Estimated by a model fitted to DFT

According to surrogate HSE06, F$_{i}$–N$_{O}$ in ferroelectric orthorhombic HfO$_{2}$ has a binding energy (positive = bound) for N$_{O}$ (q = +1) + F$_{i}$ (q = -1) -> (N$_{O}$–F$_{i}$) (q = 0) of 1.14 eV. At the estimated HSE06 level, Sr on Al's site next to interstitial Mn in theta-Al2O3 (C2/m) shows a binding energy (positive = bound) for Fermi level at the conduction band minimum of 0.12 eV. At the surrogate HSE06 level, W$_{Hf}$–Te$_{O}$ in HfO$_{4}$Zr (Pc, No. 7) (chemically ordered alloy) shows a binding energy (positive = bound) for neutral pair from neutral constituents of 0.84 eV. According to ML-predicted HSE06, P$_{O}$–N$_{O}$ in alpha-quartz O$_{2}$Si has a binding energy (positive = bound) for N$_{O}$ (q = +1) + P$_{O}$ (q = +3) -> (N$_{O}$–P$_{O}$) (q = +4) of 2.23 eV. According to ML-HSE06, K on Si's site next to interstitial Cl in 4H-SiC (P63mc) has a binding energy (positive = bound) for K$_{Si}$ (q = -3) + Cl$_{i}$ (q = +1) -> (K$_{Si}$–Cl$_{i}$) (q = -2) of 2.33 eV. According to ML-predicted HSE06, Zn$_{Ga}$–F$_{P}$ in zinc-blende GaP (F$\bar{4}$3m, No. 216) has a binding energy (positive = bound) for F$_{P}$ (q = +1) + Zn$_{Ga}$ (q = -1) -> (F$_{P}$–Zn$_{Ga}$) (q = 0) of 0.84 eV. At the ML-estimated HSE06 level, B on Be's site next to interstitial N in wurtzite BeO (P63mc) shows a binding energy (positive = bound) for B$_{Be}$ (q = -1) + N$_{i}$ (q = -3) -> (B$_{Be}$–N$_{i}$) (q = -4) of 0.69 eV. According to ML-HSE06, La on Si's site next to Zn on Si's site in diamond cubic Si (Fd-3m) has a binding energy (positive = bound) for neutral pair from neutral constituents of 2.26 eV. At the surrogate HSE06 level, P$_{O}$–In$_{Ge}$ in quartz-type GeO$_{2}$ shows a binding energy (positive = bound) for In$_{Ge}$ (q = -1) + P$_{O}$ (q = +1) -> (In$_{Ge}$–P$_{O}$) (q = 0) of 1.35 eV. At the ML-HSE06 level, H$_{i}$–Hf$_{Ga}$ in GaInO$_{4}$Zn (P2/m, No. 10) (chemically ordered alloy) shows a binding energy (positive = bound) for Fermi level in the middle of the gap of -0.14 eV. According to ML-estimated HSE06, P on O's site next to Sr on Ga's site in beta-Ga2O3 (C2/m) has a binding energy (positive = bound) for neutral pair from neutral constituents of 2.17 eV. According to ML-HSE06, substitutional vanadium complexed with substitutional Sb in diamond-cubic Ge (Fd$\bar{3}$m, No. 227) has a binding energy (positive = bound) for Sb$_{Ge}$ (q = +1) + vanadium$_{Ge}$ (q = -1) -> (Sb$_{Ge}$–vanadium$_{Ge}$) (q = 0) of 0.65 eV. At the ML-predicted HSE06 level, S$_{As}$–Cl$_{As}$ in zinc-blende AsGa shows a binding energy (positive = bound) for Cl$_{As}$ (q = +2) + S$_{As}$ (q = +1) -> (Cl$_{As}$–S$_{As}$) (q = +3) of -0.45 eV. According to surrogate HSE06, Sc on La's site next to Sn on La's site in hexagonal La2O3 (P-3m1) has a binding energy (positive = bound) for Sc$_{La}$ (q = 0) + Sn$_{La}$ (q = -3) -> (Sc$_{La}$–Sn$_{La}$) (q = -3) of 0.24 eV. At the ML-HSE06 level, K on Ca's site next to W on Ca's site in CaF2 (Fm-3m) shows a binding energy (positive = bound) for K$_{Ca}$ (q = -1) + W$_{Ca}$ (q = 0) -> (K$_{Ca}$–W$_{Ca}$) (q = -1) of 0.22 eV. According to surrogate HSE06, Si$_{C}$–B$_{C}$ in cubic diamond (C) has a binding energy (positive = bound) for B$_{C}$ (q = -1) + Si$_{C}$ (q = 0) + h⁺ -> (B$_{C}$–Si$_{C}$) (q = 0) of 0.29 eV.